Crystal; Symmetry; System; Method; Remark; E(0/−) - E_VBM [eV]
SrSc2Si3O10; #2; Al-on-Sc substitution; ML-r²SCAN with HSE06 band edges; further charges may be stable; 6.08
Cs2LiGa3F12; #166; missing Li atom; ML-HSE06 hybrid DFT; further charges may be stable; 1.30
AgMgGaTe3; #8; missing Te atom; ML-r²SCAN+rVV10 with HSE06 band edges; further charges may be stable; 0.80
AgMnPaS4; Imma; Ag vacancy; ML-DD-RSH-CAM; further charges may be stable; 0.10
InGaO3; #148; Sn-on-In substitution; ML-HSE06 hybrid DFT; further charges may be stable; 3.75
ordered BeTe0.75Se0.25; #115; N-on-Te substitution; ML-r²SCAN with HSE06 band edges; further charges may be stable; 0.09
BeSiN2; Pna21; Al on Si's site; ML-HSE06 hybrid DFT; further charges may be stable; 0.65
KCuS; #62; Cu self-interstitial; ML-r²SCAN+rVV10 with HSE06 band edges; further charges may be stable; 2.56